Machine-learning estimates, not calculations

ML-predicted r²SCAN+rVV10 predicts that Fddd TiGe2(010) on P63/mmc Sr(0001) has a work of separation of 1.7 J m-2. ML-predicted r²SCAN+rVV10 gives a rock-salt TbAs(100)/hexagonal Tc(0001) stack a work of separation of 2.5 J m-2. ML-predicted r²SCAN+rVV10 predicts that a rhombohedral Ge₄As₂Te₇(0001)/trigonal CaZn₂As₂(0001) stack has a work of separation of 0.5 J m-2. ML-predicted r²SCAN+rVV10 gives a spinel MgSc₂S₄(110)/antiperovskite Na₃OCl(110) stack a work of separation of 1.1 J m-2. ML-predicted r²SCAN+rVV10 gives a γ′-Cu₃Al(021)/monazite NdPO₄(010) stack (remark: this method failed a lab check: work of separation) a work of separation of 0.7 J m-2. ML-predicted r²SCAN+rVV10 gives an orthorhombic Ca₂SnO₄(111)/tetragonal CuAlSe₂(101) stack a work of separation of 1.4 J m-2. ML-predicted r²SCAN+rVV10 gives a cubic Ba₃SnO(100)/L12 VIr₃(100) stack a work of separation of 2.7 J m-2. ML-predicted r²SCAN+rVV10 predicts that an orthorhombic HfSi(110)/L12 NbRh₃(100) stack has a work of separation of 4.2 J m-2. ML-predicted r²SCAN+rVV10 gives a hexagonal PdTe(101̄0)/cubic HfN(100) stack a work of separation of 1.5 J m-2. ML-predicted r²SCAN+rVV10 predicts that Fm-3m Mg2Si(110) on F-43m InAs(110) has a work of separation of 1.7 J m-2. ML-predicted r²SCAN+rVV10 gives the interface between Ce(001) and MgWO₄(1̄11) (remark: this method failed a lab check: a work of adhesion's change between two substrates) a work of separation of 2.2 J m-2. ML-predicted r²SCAN+rVV10 gives a tetragonal ThOS(001)/monoclinic NdSe₂(100) stack a work of separation of 0.4 J m-2. ML-predicted r²SCAN+rVV10 predicts that a cubic TiC(100)/B2 VTc(100) stack has a work of separation of 5.7 J m-2. ML-predicted r²SCAN+rVV10 predicts that a L12 CuAu₃(110)/tetragonal CuAlSe₂(110) stack (remark: this method failed a lab check: work of separation) has a work of separation of 1.4 J m-2. ML-predicted r²SCAN+rVV10 predicts that P63/mmc SrIn2P2(10-10) on Pnma SnSe(100) has a work of separation of 0.4 J m-2. ML-predicted r²SCAN+rVV10 predicts that a tetragonal NbAs(001)/M-LiTa₃O₈(010) stack (remark: this method failed a lab check: work of separation) has a work of separation of 3 J m-2. ML-predicted r²SCAN+rVV10 gives a cubic YZn(110)/cubic LiCl(100) stack (remark: this method failed a lab check: work of separation) a work of separation of 0.4 J m-2. ML-predicted r²SCAN+rVV10 gives an orthorhombic BaAg₂(121)/orthorhombic BaPd(111) stack a work of separation of 1.1 J m-2. ML-predicted r²SCAN+rVV10 predicts that a MAX-phase Ti₂GaN(0001)/cubic ZnSe(110) stack (remark: this method failed a lab check: work of separation) has a work of separation of 2.7 J m-2. ML-predicted r²SCAN+rVV10 gives the interface between Pt(001) and NaF(001) (remark: this method failed a lab check: a work of adhesion's change between two substrates) a work of separation of 0.5 J m-2. ML-predicted r²SCAN+rVV10 gives P42/mnm MoO2(100) on Pm-3n W(110) a work of separation of 3.2 J m-2. ML-predicted r²SCAN+rVV10 predicts that P63/mmc MnSb(10-10) on P6222 NbGe2(10-10) has a work of separation of 1.9 J m-2. ML-predicted r²SCAN+rVV10 predicts that a L10 NbIr(100)/orthorhombic PtO₂(100) stack (remark: this method failed a lab check: work of separation) has a work of separation of 5.2 J m-2. ML-predicted r²SCAN+rVV10 gives I-42d CdSnP2(101) on F-43m InP(110) a work of separation of 1 J m-2.